Estimates for ideal, clean interfaces

film of Ni(111) on α-MoB-type MoB(112) by estimated r²SCAN+rVV10 (remark: this method has passed no lab check, and failed one on pairs that react) => work of interfacial separation per unit area 4.46 J/m²
hexagonal C(0001)/cubic BaSnO3(100) interface by estimated r²SCAN+rVV10 (remark: this method failed a lab check: work of separation) => interface separation energy 0.47 J/m²
P4/nmm CuMnAs(001) on P4/nmm PbClF(001) by estimated r²SCAN+rVV10 (remark: this method failed a lab check: work of separation) => interface separation energy 0.52 J/m²
cubic PtP2(110)/orthorhombic BiInO3(100) interface by estimated r²SCAN+rVV10 => interface separation energy 1.42 J/m²
cubic NaCl(100)/tetragonal Ba3In2O6(001) interface by estimated r²SCAN+rVV10 => interface separation energy 0.4 J/m²
film of Ca(111) on HfO2(110) (polar orthorhombic hafnia type) by estimated r²SCAN+rVV10 (remark: this method failed a lab check: a work of adhesion's change between two substrates) => work of interfacial separation per unit area 1.7 J/m²
Fm-3m Pt(111) on P6/mmm YB2(10-10) by estimated r²SCAN+rVV10 => interface separation energy 6.14 J/m²
face-centered cubic Rh(111)/tetragonal BiOF(001) interface by estimated r²SCAN+rVV10 (remark: this method failed a lab check: work of separation) => interface separation energy 0.79 J/m²